* AgGdMgWO6 (P-1, triclinic): ML-DFT-HSE06 electronic permittivity 4.43
* BaIn2ZnTe5 (I4/mcm): ML-DFT-r2SCAN static dielectric constant 19.5
* InAlSi2S6 (I4/mcm), interstitial Al: an ML model of the study of a defect (r²SCAN+rVV10, against HSE06's band edges) (remark: further charges may be stable) defect's formation energy in mid-gap, under the growth that favours it 2.47 eV
* Ba6MgZrIn(001) surface (Cccm, orthorhombic): ML-DFT-r2SCAN work function 2.40 eV
* cubic BaF2(110)/rhombohedral Bi(01-12) interface: ML-r²SCAN+rVV10 (remark: this method failed a lab check) work of separation 0.30 J/m²
* a-Al0.87Si0.07Ge0.06Ox: ML-r²SCAN+rVV10 (remark: a learned potential made the glass) density 3.27 g/cm³
* Cs2Sr2Te3(12-32) surface (R-3m, rhombohedral): ML-r²SCAN+rVV10 ionization potential 3.86 eV
* RuGaGe (P4/nmm): ML-DFT-PBEsol resistivity at 300 K 35.5 μΩ cm
* largely disordered Cr3Ca/SiO2 interface: ML-DFT-r2SCAN (remark: a learned potential made the glass; this method failed a lab check) effective work function 3.06 eV
* Mg2CdZnTe4 (I-42m): ML-r²SCAN+rVV10 shear modulus 15.0 GPa
* amorphous Mg2Ta2O7 on GaN: ML-r²SCAN with hybrid band edges (remark: a learned potential made the glass; this method failed a lab check) electron barrier 1.67 eV
* Be3Pd/Al2O3 interface: ML-DFT-r2SCAN (remark: a learned potential made the glass; this method failed a lab check) effective work function 3.87 eV
* ZrNbAl (Amm2), (102) surface: ML-RPBE adsorption energy of N by RPBE -2.38 eV
* C17H13ClO2 (P-1, triclinic), Cl on the H site: ML-r²SCAN+rVV10 with HSE06 band edges (remark: further charges may be stable) transition level above valence band (+1/0) 0.86 eV
* In6Mo2WO15 (Fm-3m, cubic): ML-r²SCAN, quasi-harmonic to first order mean linear thermal expansion at 300 K by r2SCAN 7.7 10⁻⁶/K
* Zn4Ga2Ag5Pt2 (Cmcm, orthorhombic): ML-DFT-r2SCAN plasma frequency 5.72 eV
* amorphous Al19Te67Se14: ML-r²SCAN+D3 (remark: a learned potential made the glass) estimated gap without tail states 1.06 eV
* SnS monolayer supported on TiSe2: ML-r²SCAN+rVV10 unrelaxed work of separation 0.35 J/m²
* Si2O3Cl2 (C2, monoclinic): ML-DFT-HSE06 estimated band gap 7.28 eV
* Pd(111) on SiC(110) (zinc blende structure): ML-r²SCAN+rVV10 (remark: this method failed a lab check) work of separation 3.75 J/m²
* NaSc3N5(010) surface (Cmcm, orthorhombic): ML-DFT-r2SCAN surface energy 0.64 J/m²
* C18F16B4O (C2/c, monoclinic): ML-r²SCAN+rVV10 hole mass 7.8 m_e
* hexagonal NbB2(10-11)/monoclinic V2Se9(110) interface: ML-r²SCAN+rVV10 (remark: this method failed a lab check) work of separation 1.29 J/m²
* Ag2HgSnTe3S (Cm, monoclinic), substitutional Tb on the Hg site: ML-r²SCAN+rVV10 with HSE06 band edges (remark: further charges may be stable; 4f levels left out) transition level above valence band (+1/0) 0.51 eV